Machine-learning estimates, not calculations

Crystal & Theory & Remark & Work of separation [J/m²] \\
\hline
lead selenide (110) on top of strontium metaniobate (010) & surrogate r2SCAN+rVV10 & - & 0.57 \\
BaAg$_{5}$(10$\bar{1}$0) on top of NbRu(101) & surrogate r2SCAN+rVV10 & - & 2.68 \\
Nb$_{2}$B$_{3}$(010) on top of RbLuO$_{2}$(0001) & surrogate r2SCAN+rVV10 & this method failed a lab check: work of separation & 0.35 \\
CaAgP(10$\bar{1}$0) on top of copper(I) bromide (111)A & surrogate r2SCAN+rVV10 & - & 1.81 \\
P212121 KAs(001) on P63/mmc MoTe2(0001) & surrogate r2SCAN+rVV10 & - & 0.36 \\
P-3m1 Ni2In3(0001) on P-3m1 Co2AlSi2(0001) & surrogate r2SCAN+rVV10 & - & 2.03 \\
LaPt$_{2}$(111) on top of beryllium silicon nitride (100) & surrogate r2SCAN+rVV10 & this method failed a lab check: work of separation & 3.15 \\
protactinium(101) on top of indium nitride (11$\bar{2}$0) & surrogate r2SCAN+rVV10 & this method failed a lab check: work of separation & 3.89 \\
Ibam SiSe2(100) on P42/mnm MgF2(100) & surrogate r2SCAN+rVV10 & - & 0.16 \\
lithium iodide (110) on top of RbTbS$_{2}$(10$\bar{1}$4) & surrogate r2SCAN+rVV10 & - & 0.44 \\
copper gallium sulfide (110) on top of strontium hydride bromide (001) & surrogate r2SCAN+rVV10 & - & 0.21 \\
NdRhO$_{3}$(001) on top of antimony selenide (100) & surrogate r2SCAN+rVV10 & - & 0.87 \\
ScPd$_{3}$(110) on top of MgAg(100) & surrogate r2SCAN+rVV10 & - & 3.1 \\
PdCoO$_{2}$(01$\bar{1}$2) on top of nickel nitride (10$\bar{1}$1) & surrogate r2SCAN+rVV10 & - & 2.57 \\
VNi$_{3}$(001) on top of ytterbium disilicide (11$\bar{2}$0) & surrogate r2SCAN+rVV10 & - & 3.34 \\
monoclinic gallium oxide (100) on top of RuGa$_{2}$(111) & surrogate r2SCAN+rVV10 & - & 0.77 \\